CdAsSi (space group P2₁2₁2₁)
functional: ML-DFT (r2SCAN)
max. longitudinal piezo coefficient d: 1 pC/N